{"compound": "germanium/MgS0.875Te0.125 heterojunction, coherently strained to (110)-oriented AlAs0.25P0.75", "method": "ML-HSE06 + spin-orbit coupling", "remark": "this method failed a lab check", "conduction band discontinuity ΔEc (positive if higher in the second layer) [eV]": 0.3}
{"compound": "ZnS0.5625Te0.4375/Al0.4375Ga0.5625Sb on GaAs(110)", "method": "ML-HSE06 + spin-orbit coupling", "remark": "this method failed a lab check", "valence band discontinuity ΔEv (positive if higher in the first layer) [eV]": -1.5}
{"compound": "BeTa on amorphous HfO2 with 7 O/nm² between them", "method": "ML-r2SCAN", "remark": "a learned potential made the glass; this method failed a lab check", "gate electrode EWF [eV]": 3.8}
{"compound": "KNaTiO3", "space_group": "C2/c", "system": "Na migration by the interstitial mechanism, charge: 2, path: the easiest", "method": "ML-HSE06 on a learned potential's paths", "migration barrier [eV]": 0.2}